Estimates, from a fitted model

Columns: ML-estimated band gap [eV]; ML-estimated melting point T_m [kelvins]
Fe0.24Cr1.76O3 | 2.3, 2100
Cu0.6Li2.4P | 1.7, 1200
Rb1.56Ni0.66Ti7.34O16 | 2.6, 1800
BaCu0.05Co0.95Se2O6 | 3.2, 1100
TlGePS | 1.5, 880
HoTlSe2 | 1.5, 1600
Ga0.12OsSb1.88 | 0.30, 1500
Sr0.98Ba0.02S2 | 2.6, 1400